amorphous Si55S29Te16 / ML-r²SCAN+rVV10 (remark: a learned potential made the glass) / mass per unit volume: 2.84 g/cm^3
As4 Ga3 In1 O24 Sn3 Ti1 (P42nm) / ML-DFT-r2SCAN / estimated band-gap energy: 1.93 eV
Ge1 Na2 S4 Zn1 (R3), Na vacancy / ML-DFT-HSE06 (remark: further charges may be stable) / (-1/0) charge transition level above the VBM: 0.61 eV
Tl2Sb2SeS3 (P-1) / ML-r²SCAN and r²SCAN+rVV10 / electronic dielectric constant: 10.6